Note: every value here is a machine-learned estimate of the named method's result; none was calculated or measured. Some random noise has been added.

Property: binding energy (positive if they attract) (between neutral defects); system: a palladium–hafnium defect pair (Pd_Ge–Hf_i) in Ge; ML-estimated HSE06 value: 2.3 eV.
If ML-estimated HSE06 is used for F on O's site next to Hf on Ge's site in rutile GeO2 (P42/mnm), the resulting pairing energy (energy released on pairing) for neutral pair from neutral constituents is 0.92 eV.
Applied to the NiAl(110)/ThO2(111) stack with 13.7 atoms of F per square nanometre between the layers (remark: this method failed a lab check: a work of adhesion's change between two substrates), ML-estimated r2SCAN+rVV10 gives the work of separation after relaxation as 0.95 J m-2.
For the chromium-boron pair (Cr_Ge–B_Ge) in zinc blende SiGe (F-43m, an ordered alloy), the Eb (neutral pair from neutral constituents, energy released on pairing) at the ML-estimated HSE06 level of theory is 0.0 eV.
Entry for the As_Ge–Cl_i complex in α-quartz GeO2 (P3_121, trigonal): ML-estimated HSE06 binding energy (positive if they attract) (between neutral defects) = 4.7 eV.
Next is substitutional Ga neighboring a Cl interstitial defect in Si, where ML-estimated HSE06 puts the pairing energy (positive means attraction) for neutral pair from neutral constituents at 0.72 eV.
Using ML-estimated r2SCAN, we find that the interface segregation energy (referenced to the dopant inside the semiconductor, negative if the best interface site attracts it) for Au at an interstitial site located at the Si(001)/V3Ge (relaxed from COD 1538974) boundary (remark: an idealized interface) is -3.2 eV.
The table lists the ML-estimated HSE06 pairing energy for neutral pair from neutral constituents (energy cost of separating the pair) for the V$_{\mathrm{O}}$–C$_{\mathrm{O}}$ pair in cassiterite (tin dioxide) as 1.5 eV.
For reference, the ML-estimated HSE06 binding energy for neutral defects (energy cost of separating the pair) for the vacancy-silicon pair (v_O–Si_In) in ZnGaInO4 (P2/m, alloy in an ordered configuration) is -1.0 eV.
System: interstitial Au next to interstitial Hf in zinc-blende SiGe (F-43m, an ordered alloy); functional: ML-estimated HSE06; association energy (positive = bound) for neutral defects: 1.6 eV.
Entry for the H_O-Te_O associate in α-quartz GeO2 (P3121): ML-estimated HSE06 binding energy E_b (isolated defects minus complex) for neutral pair from neutral constituents = 1.26 eV.
As for In on the Si sublattice located at the Si(110)/Al boundary (remark: an idealized interface), the best-site segregation energy (interface minus semiconductor interior) with ML-estimated r2SCAN comes out at -1.1 eV.
The predicted relaxed separation work (lower of the values for leaving the impurity on the film or on the substrate) for RuAl(110) deposited over Cl at an areal density of 12.8 nm^-2 on Re-terminated ReB2(0001) (remark: this method has passed no lab check, and failed one on pairs that react), using ML-estimated r2SCAN+rVV10, is about 1.66 J m-2.
As for Sc_i-Zn_i in rutile titanium dioxide, the binding energy Eb (energy cost of separating the pair) for neutral defects with ML-estimated HSE06 comes out at about -0.2 eV.
ML-estimated HSE06 | arsenic substituting for tellurium adjacent to antimony substituting for tellurium in zinc telluride (ZnTe) | binding energy (positive if they attract) (between neutral defects) | 0.1 eV
When an interstitial Zn atom at the boundary between Si(001) and a film of Ti3Au (remark: an idealized interface) is treated with ML-estimated r2SCAN, the interfacial segregation energy is -1.8 eV.
In ML-estimated r2SCAN, the film-substrate work of separation (including relaxation, with the impurity remaining on the surface where it is more stable) associated with Ru(0001) on MgGa2O4(001) with H at a dose of 1.3e15 cm^-2 where the two meet (remark: not checked against measurements) is 0.3 J m-2.
The ML-estimated HSE06 result for the association energy for neutral defects (energy cost of separating the pair) of Pd at an interstitial site neighboring Cu at an interstitial site in quartz-type germania is 1.0 eV.
